Q: What does ML-HSE06 give for Rb₃SbSe₄ (No. 62)?
A: The predicted band gap is 2.44 eV.

Task: estimate the ML-HSE06 result for ordered BaSr₀.₅Ca₁.₅P₂(110) (No. 5) (from the bulk band edges).
Answer: ionisation energy 3.34 eV